All values below are estimates from a machine-learned model of what the named method would give, not calculations or measurements. Some random noise has been added.

Modelling S incorporated on the O sublattice adjacent to a Ta interstitial (S(O)–Ta(i)) in o-hafnium dioxide (Pca2_1) with estimated HSE06, one finds that the pair binding energy (neutral defects, positive = bound) is 1.0 eV.
For a defect pair in monolayer MoSe2 with silicon at a site normally held by Se next to germanium occupying one Mo site, the neutral-pair binding energy (positive when the pair is more stable than its separate neutral parts) expected from estimated HSE06 is 1.77 eV.
What does estimated HSE06 give for the binding energy of the complex for neutral pair from neutral constituents (> 0 is attractive) of a pair made of an oxygen interstitial defect and a chromium interstitial defect (O_i–Cr_i) in zinc-blende ZnSe? 3.7 eV.
System: a substitutional zinc atom located at the Si(001)/Co boundary (remark: an idealized interface); functional: estimated r2SCAN; interface segregation energy (referenced to the dopant inside the semiconductor, negative if the best interface site attracts it): -2.20 eV.
With estimated r2SCAN, the bulk-to-interface transfer energy (dopant energy at the best interface site minus that in the semiconductor) for the hafnium interstitial at the interface of V on Si(110) (remark: an idealized interface) is -2.9 eV.
The entry for Si-I containing an interstitial palladium atom attached to a vacancy with two In on neighbouring lattice sites records the estimated HSE06 incremental binding energy (separate cluster and interstitial minus the combined complex, all neutral) as 2.5 eV.
[estimated r2SCAN] The interfacial segregation energy for palladium at an interstitial site at the interface of Si(110) with an overlayer of Sr5Ge3 (relaxed from COD 8101451) (remark: an idealized interface) is about -1.6 eV.
Note that the estimated HSE06 pairing energy (energy cost of separating the pair) for neutral defects for an interstitial hafnium atom neighboring oxygen incorporated on the silicon sublattice (Hf_i–O_Si) in zinc-blende Si0.5Ge0.5 (an ordered alloy) is 3.1 eV.
For reference, the estimated HSE06 total complex binding energy (summed formation energies of the neutral constituents minus that of the neutral cluster) for a vacant site bordered by two Se and two In in substitutional positions in diamond-cubic Ge (Fd-3m) is about 6.2 eV.
Within estimated r2SCAN+rVV10, the impurity-modified work of separation for B-ended NbB2(0001) (aluminium diboride structure) coated with Au(001), with hydrogen at a coverage of 0.83 ML at the boundary (remark: this method has passed no lab check, and failed one on pairs that react) comes to about 1.1 J m⁻².
Next is a single molybdenum interstitial in the interfacial region of WGe2/Si(001) (remark: an idealized interface), where estimated r2SCAN puts the segregation energy (negative when the best interface site is more stable than a site inside the semiconductor) at about -1.7 eV.
Property: stepwise interstitial binding energy; system: one tungsten atom in an interstitial position held at a single CV defect in α-Ge (remark: all defects neutral); estimated HSE06 value: about 4.81 eV.
Result for the C–C complex (C_i–C_i) in C (carbon) (Fd-3m, no. 227), estimated HSE06 level, binding energy (positive if they attract) (between neutral defects): 2.9 eV.
According to estimated HSE06, the E_b (neutral defects, > 0 is attractive) for Cl on N's site next to Si on N's site in BN (F-43m) equals 3.8 eV.
In the estimated r2SCAN description of the B_i defect sitting between the Ni2B film and the Si(001) surface (remark: an idealized interface), the minimum segregation energy (interface minus semiconductor interior, at the most favourable site) is -3.19 eV.
Checked the estimated r2SCAN+rVV10 work of separation after relaxation for W(110) on TaN(10-10) (tungsten carbide structure) with carbon at 2/3 monolayer coverage between them (remark: this method has passed no lab check, and failed one on pairs that react) and got 1.6 J m⁻².
Estimated segregation energy (energy change on moving the dopant from inside the semiconductor to its most stable interface site) for substitutional zinc on the Si site at the junction of HfIr3 and SiGe(110) (remark: an idealized interface) (estimated r2SCAN): -0.8 eV.
We consider a single tin atom replacing Si at the Si(111) face beneath a layer of V3Sn (remark: an idealized interface), for which the estimated r2SCAN segregation energy (negative when the best interface site is more stable than a site inside the semiconductor) is about -0.6 eV.
